At the ML-r²SCAN+rVV10 with HSE06 band edges level, the Na2Te(111)/ScVO4(110) heterojunction shows a valence band lineup (Na2Te measured from ScVO4) of 3.52 eV.
According to ML-r²SCAN+rVV10 with HSE06 band edges, the LaCrO3(001)/Nb2O5(100) heterojunction has a valence band lineup (LaCrO3 measured from Nb2O5) of 0.91 eV.
According to ML-r²SCAN+rVV10 with HSE06 band edges, the Ca4As2O(101)/Ba2ZnN2(001) heterojunction has a valence band lineup (Ca4As2O measured from Ba2ZnN2) of 0.41 eV.
According to ML-r²SCAN+rVV10 with HSE06 band edges, the Ag2BaS2(0001)/OsSb2(110) heterojunction has a valence band lineup (Ag2BaS2 measured from OsSb2) of -0.30 eV.
At the ML-r²SCAN+rVV10 with HSE06 band edges level, the BaZrN2(001)/t-HfO2(001) heterojunction shows a valence band lineup (BaZrN2 measured from HfO2) of 5.17 eV.
At the ML-r²SCAN+rVV10 with HSE06 band edges level, the CaSb2O6(11-20)/Ag2BaSnS4(001) heterojunction, fit 2 shows a valence band lineup (CaSb2O6 measured from Ag2BaSnS4) of -3.59 eV.
At the ML-r²SCAN+rVV10 with HSE06 band edges level, P-43m Cu3NbSe4(110) on Pm-3m SrTiO3(110) shows a valence band lineup (Cu3NbSe4 measured from SrTiO3) of 2.12 eV.
At the ML-r²SCAN+rVV10 with HSE06 band edges level, the ZnTe(100)/Rh2O3(001) heterojunction shows a valence band lineup (ZnTe measured from Rh2O3) of 1.02 eV.
According to ML-r²SCAN+rVV10 with HSE06 band edges, the SrS(100)/KYS2(10-14) heterojunction has a valence band lineup (SrS measured from KYS2) of -0.03 eV.
According to ML-r²SCAN+rVV10 with HSE06 band edges, P63/mmc BaAgSb(0001) on P63mc ZnO(10-10) has a valence band lineup (BaAgSb measured from ZnO) of 3.00 eV.
At the ML-r²SCAN+rVV10 with HSE06 band edges level, the CaSe(100)/cubic CdSe(100) heterojunction shows a valence band lineup (CaSe measured from CdSe) of -0.22 eV.
According to ML-r²SCAN+rVV10 with HSE06 band edges, the NaBr(110)/t-ZrO2(100) heterojunction, fit 3 has a valence band lineup (NaBr measured from ZrO2) of 0.62 eV.
At the ML-r²SCAN+rVV10 with HSE06 band edges level, the HfSe3(001)/SnSe2(0001) heterojunction shows a valence band lineup (HfSe3 measured from SnSe2) of 0.62 eV.
At the ML-r²SCAN+rVV10 with HSE06 band edges level, the rhombohedral Al2O3(0001)/GaP(110) heterojunction shows a valence band lineup (Al2O3 measured from GaP) of -2.64 eV.
According to ML-r²SCAN+rVV10 with HSE06 band edges, the BaAgSb(10-10)/Zn2SnO4(001) [spinel (100)] heterojunction, fit 3 has a valence band lineup (BaAgSb measured from Zn2SnO4) of 3.13 eV.
According to ML-r²SCAN+rVV10 with HSE06 band edges, the FeF2(001)/V2MoO8(010) heterojunction has a valence band lineup (FeF2 measured from V2MoO8) of 0.61 eV.
According to ML-r²SCAN+rVV10 with HSE06 band edges, the AgGaS2(101)/Si(110) heterojunction has a valence band lineup (AgGaS2 measured from Si) of -0.94 eV.
At the ML-r²SCAN+rVV10 with HSE06 band edges level, the NaErS2(0001)/KBiF4(100) [P4/mbm] heterojunction (remark: 4f levels left out) shows a valence band lineup (NaErS2 measured from KBiF4) of 2.61 eV.
According to ML-r²SCAN+rVV10 with HSE06 band edges, the Be2C(111)/ZnO(10-10) heterojunction has a valence band lineup (Be2C measured from ZnO) of 2.47 eV.
According to ML-r²SCAN+rVV10 with HSE06 band edges, R-3 ScCl3(0001) on R-3 BaSnF6(11-20) has a valence band lineup (ScCl3 measured from BaSnF6) of 2.22 eV.
According to ML-r²SCAN+rVV10 with HSE06 band edges, F-43m VFeSb(110) on Fdd2 Au2O3(010) has a valence band lineup (VFeSb measured from Au2O3) of 0.71 eV.
According to ML-r²SCAN+rVV10 with HSE06 band edges, the Bi4Ge3O12(100)/Ge(111) heterojunction has a valence band lineup (Bi4Ge3O12 measured from Ge) of -2.81 eV.
At the ML-r²SCAN+rVV10 with HSE06 band edges level, P-3m1 SnS2(0001) on R-3c Ga2O3(0001) shows a valence band lineup (SnS2 measured from Ga2O3) of -0.31 eV.
At the ML-r²SCAN+rVV10 with HSE06 band edges level, P4/nmm PrSF(001) on R-3c Al2O3(0001), fit 2 (remark: 4f levels left out) shows a valence band lineup (PrSF measured from Al2O3) of 0.63 eV.
According to ML-r²SCAN+rVV10 with HSE06 band edges, the CaZrO3(010)/Ba3As2O8(01-12) heterojunction has a valence band lineup (CaZrO3 measured from Ba3As2O8) of 0.79 eV.
At the ML-r²SCAN+rVV10 with HSE06 band edges level, the InGaZnO4(11-20)/Si(100) heterojunction shows a valence band lineup (InGaZnO4 measured from Si) of -2.60 eV.
According to ML-r²SCAN+rVV10 with HSE06 band edges, the RuSi(110)/InGaAs2(100) [zincblende (110)] heterojunction has a valence band lineup (RuSi measured from InGaAs2) of 0.49 eV.
At the ML-r²SCAN+rVV10 with HSE06 band edges level, the ScNiSb(110)/Bi2Te2S(0001) heterojunction shows a valence band lineup (ScNiSb measured from Bi2Te2S) of 0.98 eV.
According to ML-r²SCAN+rVV10 with HSE06 band edges, R-3m MgB9N(0001) on I4/mmm Nd2O2Te(103) (remark: 4f levels left out) has a valence band lineup (MgB9N measured from Nd2O2Te) of 0.04 eV.
At the ML-r²SCAN+rVV10 with HSE06 band edges level, the PrAlO3(10-14)/AlAs(100) heterojunction (remark: 4f levels left out) shows a valence band lineup (PrAlO3 measured from AlAs) of -3.47 eV.
At the ML-r²SCAN+rVV10 with HSE06 band edges level, the SiC(100) [F-43m]/ZnSiN2(010) heterojunction, fit 3 shows a valence band lineup (SiC measured from ZnSiN2) of 1.36 eV.
According to ML-r²SCAN+rVV10 with HSE06 band edges, I41/amd TiO2(112) on I4/mmm Tb2O2Te(102) (remark: 4f levels left out) has a valence band lineup (TiO2 measured from Tb2O2Te) of -3.33 eV.